A fitted model's guesses (not simulated directly).

Calculations on Sr3AsBrCl2 (space group P4/mmm) with ML-HSE06 yield an estimated band-gap energy of 2.2 eV.